Predictions of a model fitted to DFT for real and hypothetical materials (not first-principles results)

We ran ML-r2SCAN+rVV10 with HSE06 band edges on P on Se's site in Cu3TaSe4 in P21/c (in the growth that favours it most) (remark: further charges may be stable) and found that its midgap formation energy is 0.99 eV.
We ran ML-DFT-HSE06 on SrZn(SeO4)2 in P-1 and found that its predicted electronic band gap is 5.04 eV.